Source of all values: a machine-learned model estimating the named method's output, not calculations or measurements. Some random noise has been added.

Within ML-estimated HSE06, the trap binding energy (last interstitial only, all species neutral, positive if trapped) for diamond-cubic Ge (Fd-3m) containing the hafnium interstitial attached to a cluster of three Al substituted next to a vacancy comes to about 2.3 eV.
For reference, the ML-estimated HSE06 binding energy (positive if they attract) (between neutral defects) for substitutional Mn adjacent to substitutional Pt in diamond cubic Si (Fd-3m, cubic) is 0.78 eV.
Density functional theory with ML-estimated HSE06 puts the binding energy of the complex (positive means attraction) for neutral pair from neutral constituents for O on Si's site next to interstitial Nb in diamond cubic Si (Fd-3m) at 2.21 eV.
The E_bind for neutral defects (positive means attraction) obtained with ML-estimated HSE06 for the Ni_{Ge}–Y_{Ge} complex in Ge is 2.2 eV.
For Ca on Ge's site next to interstitial Pd in diamond-cubic Ge (Fd-3m), ML-estimated HSE06 gives the binding energy (positive if they attract) (between neutral defects) as 1.8 eV.
Our ML-estimated HSE06 estimate of the interstitial trapping energy for the defect in diamond cubic silicon made by adding one oxygen atom in an interstitial position to a vacancy whose nearest neighbours include two In (remark: all defects neutral) is 2.0 eV.
The predicted pairing energy for neutral pair from neutral constituents (positive means attraction) for a complex of selenium substituting for germanium and hydrogen substituting for germanium in zinc-blende SiGe (an ordered alloy), using ML-estimated HSE06, is 2.51 eV.
What does ML-estimated HSE06 give for the binding energy (positive if they attract) (between neutral defects) of the (O_Ge + W_Ge) complex in zinc-blende Si0.5Ge0.5 (ordered mixed crystal)? 1.0 eV.
We report the ML-estimated HSE06 incremental interstitial binding energy for the defect in diamond-cubic germanium (#227) made by adding carbon at an interstitial site to the vacancy-dopant cluster C2V (remark: all defects neutral) as 5.28 eV.
For the W_i–S_i center in Si-I, the ML-estimated HSE06 binding energy of the complex for neutral defects (energy cost of separating the pair) is 0.7 eV.
Note on the complex formed by a vacancy on the Ge sublattice and the vanadium interstitial in zinc-blende Si₀.₅Ge₀.₅ (an ordered alloy): binding energy (positive if they attract) (between neutral defects) with ML-estimated HSE06 is 2.7 eV.
We consider the chlorine-ruthenium pair (Cl_i–Ru_i) in Si, for which the ML-estimated HSE06 binding energy (energy cost of separating the pair) for neutral defects is 0.21 eV.
As for the S3V complex in diamond cubic Si (Fd-3m), the total complex binding energy (summed formation energies of the neutral constituents minus that of the neutral cluster) with ML-estimated HSE06 comes out at 8.4 eV.
We report the ML-estimated HSE06 stepwise interstitial binding energy for a single nickel interstitial bound to the vacancy-dopant cluster Sn3V in Si-I (remark: all defects neutral) as 1.51 eV.
